Calculated results with some random noise added

Crystal & System & Theory & Pairing energy (energy released on pairing) for Ba_Hf⁻² + W_Hf⁺¹ → (Ba_Hf–W_Hf)⁻¹ [eV] \\
\hline
baddeleyite-type HfO₂ & Ba_Hf-W_Hf complex & approximate DFT-HSE06 & 0.91 \\